{"compound": "B2 CaSe", "system": "(310) face", "method": "ML-r2SCAN+rVV10", "direction-averaged surface stress (tensile positive) [N/m]": 0.83}
{"compound": "ScIrMnC2", "space_group": "C2/m", "method": "ML-r²SCAN", "√⟨v_F²⟩ [×10⁵ m/s]": 3.21}
{"compound": "tetragonal La₂NiAgN", "space_group": "No. 123", "method": "ML-r²SCAN", "spectral position of the reflectivity minimum [nm]": 648}
{"compound": "monoclinic Rb₂ZnTe₃O₁₂", "space_group": "No. 11", "method": "ML-r²SCAN", "conduction-band density-of-states effective mass [m₀]": 0.63}
{"compound": "Ag2Re9Zn4", "space_group": "P-3m1", "method": "ML-r²SCAN", "plasmonic figure of merit −ε′/ε″ at 633 nm": 0.04}
{"compound": "tetragonal Sr₂MgIn₂N₄", "space_group": "No. 123", "method": "ML-r²SCAN", "C33 [GPa]": 163}
{"compound": "Al6Zn2In2As2S11", "space_group": "P-1", "method": "ML-r2SCAN+rVV10", "c_V(298 K) [kJ/(kg K)]": 0.489}
{"compound": "orthorhombic MgGa₃Au₄", "space_group": "No. 21", "method": "ML-r²SCAN", "ratio of absorption cross-section to particle volume for a small sphere suspended in water at wavelengths of 400 to 700 nm [μm²/μm³]": 9.6}
{"compound": "triclinic Ca₃MgMn₂Si₄O₁₄", "space_group": "No. 2", "system": "at a temperature of 300 K", "method": "ML-r2SCAN+U", "κ-weighted median phonon speed [km/s]": 3.40}
{"compound": "monoclinic AuAlS₂", "space_group": "No. 9", "system": "at a temperature of 300 K", "method": "ML-r²SCAN", "anharmonic phonon linewidth as a percentage of phonon frequency (weighted by heat capacity)": 1.63}
{"compound": "LaTe(100) on a ScPt(110) substrate", "method": "ML-r2SCAN+rVV10", "shortest interatomic distance across the interface [Å]": 2.85}
{"compound": "R3c LiNbO3(11-20) on I-42d CuGaSe2(101)", "method": "ML-r2SCAN+rVV10", "interface dipole Δ [eV]": -0.57}